Machine-learning estimates, not calculations

- c-In2O3, interstitial Ni beside Hf at an In site: ML-predicted HSE06 (remark: shallow levels aren't counted) CBM-referenced depth of ε(+3/+2) 0.91 eV
- wurtzite ZnO, F atom occupying an O site next to a Zn atom at an interstitial site: ML-estimated HSE06 (remark: shallow levels aren't counted) charge transition level (+3/+1) below the conduction band minimum 0.4 eV
- rutile SnO2, B_Sn-Na_Sn complex: estimated HSE06 (remark: shallow levels aren't counted) +2/+1 transition level relative to the CBM (downward) 2.66 eV
- HfZrO4 (Pc), Ba on the Zr site next to Ga substituting for Hf, an ordered alloy: estimated HSE06 (remark: shallow levels aren't counted) +1/0 transition level relative to the CBM (downward) 4.86 eV
- m-ZrO2, complex of F replacing an O atom and W substituting for Zr: surrogate HSE06 (remark: shallow levels aren't counted) +2/+1 level below the conduction band minimum 1.93 eV
- monoclinic HfO2 (P21/c), Sn on Hf's site next to interstitial Hf: ML-predicted HSE06 (remark: shallow levels aren't counted) energy of the -2/-3 transition below the conduction band bottom 0.03 eV
- wurtzite AlN (P63mc), Hf substituting for Al paired with Sn at an Al site: surrogate HSE06 (remark: shallow levels aren't counted) CBM-referenced depth of ε(+2/0) 1.93 eV
- zinc-blende InP (F-43m), C_i defect paired with a single Hf atom replacing In at nearest-neighbour distance: ML-HSE06 (remark: shallow levels aren't counted) distance of the +3/+2 level below the conduction band 1.23 eV
- hexagonal BN, Mg substituting for B next to an extra, interstitial F atom: surrogate HSE06 (remark: shallow levels aren't counted) charge transition level (-1/-2) below the conduction band minimum 1.95 eV
- HfSiO4 (I41/amd), single Zr atom replacing Hf next to Mg at a site normally held by Hf: ML-predicted HSE06 (remark: shallow levels aren't counted) energy of the +1/0 transition below the conduction band bottom 6.9 eV
- zinc-blende SiGe, nickel atom at an interstitial site beside a germanium vacancy, an ordered alloy: estimated HSE06 (remark: shallow levels aren't counted) 0/-1 thermodynamic level below the CBM 0.76 eV
- anatase TiO2, substitutional Cl on the O site with one Ag atom in place of a host Ti atom as its nearest neighbour: ML-estimated HSE06 (remark: shallow levels aren't counted) transition level below conduction band (0/-2) 1.98 eV